Rough figures, taken from calculations and perturbed at random

1. monoclinic HfO2, 1NN complex of Lu occupying one Hf site with interstitial F: approximate HSE06 (remark: the host may rearrange around Lu_Hf–F_i(-1); Lu_Hf–F_i can rearrange into a lower defect) location of ε(-1/-2) above the valence band edge 1.43 eV